Task: estimate the ML-DFT-r2SCAN result for Pb2Se3S8 [C2/c, no. 15].
Answer: high-frequency dielectric constant ε∞ 7.51

Task: estimate the ML-DFT-HSE06 result for Zr2SnN4 [Pnma].
Answer: high-frequency dielectric constant ε∞ 7.78

Q: What does ML-r2SCAN and HSE06 give for Ru2UO2(PO4)2 [C2, no. 5]?
A: The high-frequency dielectric constant ε∞ is 5.09.

Q: What does ML-DFT-HSE06 give for LiHoS2 [R-3m, no. 166]?
A: The high-frequency dielectric constant ε∞ is 5.14.